Surrogate-model predictions

TiO2 (I41/amd), interstitial I atoms in the -1 charge state, anatase; surrogate r2SCAN; hopping barrier for long-range diffusion: 1.11 eV
BAs (boron monoarsenide) (F4̄3m), interstitial vanadium diffusion, zinc-blende, net charge 0; surrogate HSE06 hybrid DFT; migration barrier: 2.51 eV
zinc-blende GaAs, diffusing W interstitials, q = 0; estimated r2SCAN; energy barrier for diffusion (excluding formation): 1.19 eV
wurtzite GaN, Zn_int^0; surrogate HSE06; long-range migration barrier: 0.87 eV
C, substitutional Re on the C sublattice diffusing with a C vacancy with charge +1, diamond-cubic; estimated HSE06; energy barrier for diffusion (excluding formation): 8.78 eV
wurtzite AlN, +5 state of Sb in interstitial configuration; ML-predicted HSE06; rate-limiting migration barrier: 3.21 eV
MgO (Fm-3m), Ge on interstitial sites, q = -2, rock-salt; surrogate HSE06; migration barrier: 1.16 eV
Ge (Fd-3m), C on interstitial sites, q = -2, diamond-cubic; ML-estimated r2SCAN; energy barrier for diffusion (excluding formation): 0.62 eV
SiC (F-43m), interstitial Ti in the +2 charge state, 3C; ML-estimated r2SCAN; energy barrier for diffusion (excluding formation): 2.58 eV
ZrO2, +2 state of Be interstitial, tetragonal; estimated r2SCAN; migration barrier: 1.27 eV
In2O3 (Ia-3), Pd migration by the interstitial mechanism, bixbyite, charge 0; ML-estimated HSE06; long-range migration barrier: 0.74 eV
ZnO, Pt in interstitial configuration with charge +2, wurtzite; surrogate HSE06; activation energy for migration: 1.32 eV
GaSb (F-43m), interstitial La atom in charge state +3, zinc-blende; ML-r2SCAN; migration barrier: 1.28 eV
zinc-blende AlAs, P_int carrying total charge +3; estimated r2SCAN; migration barrier: 1.33 eV
Si3N4, +2 state of mobile interstitial S, β-phase; ML-estimated r2SCAN; migration barrier: 0.79 eV
GaP (F-43m), F_P with a neighbouring V_P in charge state +1, zinc-blende; ML-estimated HSE06; hopping barrier for long-range diffusion: 2.69 eV
TiSi2, Si-site Ru with an adjacent Si vacancy, C54; ML-estimated r2SCAN; migration barrier: 1.46 eV
InGaAs2, 0 state of mobile interstitial Hf, ordered zinc-blende; ML-estimated HSE06; diffusion barrier: 1.14 eV
CdTe (F-43m), W migration by the interstitial mechanism, zinc-blende, charge +3; ML-r2SCAN; kinetic barrier to long-range diffusion: 1.18 eV
Y3Al5O12 (Ia-3d), migration of interstitial sulfur, garnet, charge +2; surrogate r2SCAN; diffusion barrier: 1.23 eV
bixbyite Y2O3, interstitial Hf atom carrying total charge +4; surrogate r2SCAN; migration energy: 2.05 eV
HfO2 (Pca21), C on O moving with a neighbouring V_O, q = +2, polar orthorhombic; estimated HSE06; energy barrier for diffusion (excluding formation): 1.67 eV
ZnTe (F-43m), interstitial magnesium diffusion, zinc-blende, charge +2; estimated r2SCAN; hopping barrier for long-range diffusion: 0.72 eV
hexagonal La2O3, vacancy-assisted As on La sites (with V_La) in the -3 charge state; estimated r2SCAN; migration barrier: 1.9 eV
Sc2O3, As_i in the -1 charge state, bixbyite; ML-HSE06; energy barrier for diffusion (excluding formation): 1.21 eV
InP (F-43m), Al_In with a neighbouring V_In in charge state -3, zinc-blende; ML-r2SCAN; migration enthalpy: 2.28 eV
Si2N2O (Cmc21), interstitial Mn atoms, q = +1, orthorhombic; ML-estimated r2SCAN; diffusion barrier: 0.31 eV
cubic BN, interstitial Re [0]; surrogate r2SCAN; hopping barrier for long-range diffusion: 1.65 eV
TiN, Cr_N with a neighbouring V_N, rock-salt; ML-r2SCAN; migration energy: 3.67 eV
Al2O3 (C2/m), interstitial Pt in the +1 charge state, θ-phase; surrogate HSE06; activation energy for migration: 0.62 eV
bulk 2H-MoS2, H interstitial carrying total charge -1; estimated r2SCAN; migration enthalpy: 0.75 eV
WS2 (P63/mmc), P migration by the interstitial mechanism, bulk 2H, charge +3; surrogate r2SCAN; rate-limiting migration barrier: 1.43 eV